# Estimates from a network trained on simulations for possibly hypothetical materials (not calculations)

[ML-HSE] NaMgMn2O4 (P-1): predicted energy band gap = 2.2 eV
[ML-r²SCAN] Ca2Rh5InAs2 (P4/mbm): E_form = -0.7 eV/atom